| Formula | Theory | Remark | WF_eff [eV] |
|---|---|---|---|
| crystalline HfWC2 on amorphous SiO2 | ML-r2SCAN | a learned potential made the glass; this method failed a lab check | 3.9 |
| crystalline NbAlN2 electrode on SiO2 | ML-r2SCAN | a learned potential made the glass; this method failed a lab check | 4.0 |
| Ti3Hf electrode on ZrO2, with 4.5 interfacial O atoms per nm² | ML-r2SCAN | a learned potential made the glass; this method failed a lab check | 3.6 |
| crystalline Zr3Mg electrode on HfO2 | ML-r2SCAN | a learned potential made the glass; this method failed a lab check | 3.5 |
| crystalline TaZr electrode on HfO2 | ML-r2SCAN | a learned potential made the glass; this method failed a lab check | 3.6 |
| BaSr electrode on SiO2 | ML-r2SCAN | a learned potential made the glass; this method failed a lab check | 2.8 |
| crystalline MoTiN2 electrode on HfO2 | ML-r2SCAN | a learned potential made the glass; this method failed a lab check | 3.8 |
| largely disordered HfNi electrode on SiO2 | ML-r2SCAN | a learned potential made the glass; this method failed a lab check | 3.6 |
| crystalline Sr electrode on HfSiO4 | ML-r2SCAN | a learned potential made the glass; this method failed a lab check | 3.6 |
| largely disordered Hf3Ga electrode on Al2O3, with 4.5 interfacial O atoms per nm² | ML-r2SCAN | a learned potential made the glass; this method failed a lab check | 3.6 |
| AlLa electrode on SiO2 | ML-r2SCAN | a learned potential made the glass; this method failed a lab check | 3.1 |
| crystalline HfZrN2 electrode on Al2O3, with 2 interfacial O atoms per nm² | ML-r2SCAN | a learned potential made the glass; this method failed a lab check | 3.9 |